Estimated by a model fitted to DFT

We ran ML-predicted r2SCAN+rVV10 on Pnnm Pd2B(110) on Fm-3m Ir(111) and found that its work of separation is 3.45 J/m².